- Na3GaTe3 (Cmce): ML-DFT-r2SCAN r2SCAN-calculated ε_inf 5.36
- glassy Ge0.33Al0.33Zr0.25Si0.09Ox: ML-DFT-r2SCAN (remark: a learned potential made the glass) ε(0) 10.4
- interface between VPd3 and GaN(10-10): ML-r²SCAN with HSE06 band edges (remark: this method failed a lab check) n-type Schottky barrier height 0.90 eV
- triclinic C5H9CdClN2Se3 (P-1, #2): ML-r²SCAN+rVV10 CBM effective mass 3.5 mₑ
- 2H ε-GaSe, Ni-for-Se substitution, at the chemical potential limit most favorable to the defect: ML-r²SCAN+rVV10 with HSE06 band edges (remark: further charges may be stable) formation energy (E_F = E_g/2) 1.97 eV
- amorphous Nb0.7Al0.3O2.2–4H-SiC interface: ML-r²SCAN with hybrid band edges (remark: a learned potential made the glass; this method failed a lab check) barrier height for electrons going from the semiconductor to the insulator -0.09 eV
- orthorhombic RbTe2O6 (Pmma, #51), (001) facet: ML-DFT-r2SCAN work function Φ 5.16 eV
- trigonal TiMgN2 (P3m1, #156): ML-DFT-r2SCAN CBM effective mass 0.94 mₑ